ML estimates for known or invented materials:

ML-HSE06 with spin–orbit coupling predicts that the In<sub>0.8125</sub>Al<sub>0.1875</sub>As<sub>0.875</sub>Sb<sub>0.125</sub>–In<sub>0.5625</sub>Al<sub>0.0625</sub>Ga<sub>0.375</sub>As<sub>0.5</sub>Sb<sub>0.5</sub> heterointerface on a (110) GaSb substrate (remark: this method failed a lab check) has an electron barrier from the first layer into the second of 0.23 eV.